Approximate values: calculated results with some random noise added.

We consider Pd diffusing interstitially in garnet YAG (neutral charge state), for which the approximate DFT-HSE06 migration barrier (in all three dimensions) is 0.32 eV.
Evaluating the segregation energy (from the interior of In0.5Ga0.5As) for Te in place of As at the interface of In0.5Al0.5As on In0.5Ga0.5As(001) (1.44×10¹⁴ per cm²) with approximate DFT-HSE06 gives 0.09 eV.
If you need the segregation energy from the bulk for P for Si in plane 5 (site 4, with 4 Si as neighbours) at a contact of amorphous Ti0.50Si0.50 on Si, sample 14, approximate r2SCAN (Ansatz, on VASP's structure) gives about -0.1 eV.
The segregation energy (from the interior of GaAs) obtained with approximate DFT-r2SCAN for F as an interstitial at the interface of In0.5Ga0.5P on GaAs(001) (1.56×10¹⁴ per cm²) is about -0.32 eV.
Approximate DFT-r2SCAN puts the segregation energy (from the interior of Ge) for lead occupying the germanium site at the interface of GaAs grown on (001)-oriented germanium (1.55×10¹⁴ atoms/cm²) at -0.2 eV.
